Surrogate-model predictions

| compound | method | W_sep [J m⁻²] |
|---|---|---|
| YNi2 (111) with a Sb2Te (0001) overlayer | ML-predicted r2SCAN+rVV10 | 2.58 |
| P-3m1 Ag2F(10-10) on I41/amd Sn(100) | ML-predicted r2SCAN+rVV10 | 1.31 |